FeCo₃O₄ [I4/mmm]
functional: ML-r²SCAN+U and HSE06
static dielectric constant: 14.1